Estimated by a model fitted to DFT

{"formula": "La(001) on a KBr(110) (rock salt type) substrate", "xc": "ML-r²SCAN+rVV10", "remark": "this method failed a lab check: a work of adhesion's change between two substrates", "interfacial work of separation [J m-2]": 0.47}
{"formula": "Pm3̄m NiAl(110) deposited on Cmc2₁ Si₂N₂O(110)", "xc": "ML-r²SCAN+rVV10", "remark": "this method failed a lab check: work of separation", "interfacial work of separation [J m-2]": 1.72}
{"formula": "Fd3̄m TiW(110) [bcc (110)] deposited on P4/mmm MnIr(112)", "xc": "ML-r²SCAN+rVV10", "interfacial work of separation [J m-2]": 4.66}
{"formula": "CuZn(110) on a Ca-ended CaTiO₃(010) (orthorhombic perovskite type) substrate", "xc": "ML-r²SCAN+rVV10", "remark": "this method failed a lab check: a work of adhesion's change between two substrates", "interfacial work of separation [J m-2]": 0.86}
{"formula": "Fm3̄m Rh₂P(111) deposited on Im3̄m Mo(110)", "xc": "ML-r²SCAN+rVV10", "interfacial work of separation [J m-2]": 3.82}
{"formula": "P42/mnm RuO2(100) on Im-3m Li(110)", "xc": "ML-r²SCAN+rVV10", "interfacial work of separation [J m-2]": 3.51}
{"formula": "Pmc2₁ ScAlN₂(100) [wurtzite (11-20)] deposited on Pnma TcP₃(100)", "xc": "ML-r²SCAN+rVV10", "interfacial work of separation [J m-2]": 2.01}
{"formula": "Fd-3m ZrMo2(110) on Fm-3m BaF2(110)", "xc": "ML-r²SCAN+rVV10", "remark": "this method failed a lab check: work of separation", "interfacial work of separation [J m-2]": 1.25}
{"formula": "Ir(001) on a MoB₂(101̄4) (rhombohedral MoB₂ type) substrate", "xc": "ML-r²SCAN+rVV10", "remark": "this method has passed no lab check, and failed one on pairs that react", "interfacial work of separation [J m-2]": 4.92}
{"formula": "P6₃/mmc V₂AlC(0001) deposited on I4/mcm Ta₂Ni(110)", "xc": "ML-r²SCAN+rVV10", "interfacial work of separation [J m-2]": 5.74}
{"formula": "Im3̄m V(110) deposited on P6̄2m Pt₂Ge(101̄1)", "xc": "ML-r²SCAN+rVV10", "interfacial work of separation [J m-2]": 4.85}
{"formula": "P3̄m1 PtTe₂(0001) deposited on F4̄3m GaP(111)B", "xc": "ML-r²SCAN+rVV10", "remark": "this method failed a lab check: work of separation", "interfacial work of separation [J m-2]": 0.52}